ML estimates for materials that may not exist (not simulated directly)

Formula; Space group; Case; Method; Median lifetime (heat carriers) [ps]
trigonal ZnHfTeO6; P-31c; T/K = 300; ML-r2SCAN; 4.7
cubic Zn2Sb2O7; Fd-3m; T/K = 300; ML-r2SCAN; 7.0
monoclinic Zr8TeC4O7; Cc; T/K = 300; ML-r2SCAN; 15.4
CoNi2O4; R-3; at 300 K; ML-r2SCAN+U; 19.3
alpha-SrCr2O4; -; T/K = 300; ML-r2SCAN+U; 10.6
monoclinic PbSn3Mo4O16; Pm; T/K = 300; ML-r2SCAN; 3.19
SnNbO4; Cmmm; at 300 K; ML-r2SCAN+U; 6.3
triclinic Cs3Mo4O4(PO4)3; P1; T/K = 300; ML-r2SCAN+U; 5.7
triclinic KAsSe2; P1; T/K = 300; ML-r2SCAN+rVV10; 5.6
hexagonal Nd3PbGaS7; P6_3; T/K = 300; ML-r2SCAN; 11.9
orthorhombic Sm(OH)2Br; Pnma; T/K = 300; ML-r2SCAN; 7.7
Zn2Ga2Sb3As; C2; at 300 K; ML-r2SCAN+rVV10; 101